compound	symmetry	theory	result
InxGa1−xAs (x = 0.8125)/In0.3125Al0.6875As0.4375P0.5625 heterojunction, pseudomorphic on ZnS0.4Te0.6(110)	-	ML-HSE06 with spin–orbit coupling	predicted first layer's gap 0.44 eV
Cs2PdI2F4	I4/mmm, No. 139	ML-r2SCAN+rVV10 and r2SCAN	strongest infrared line 373 cm-1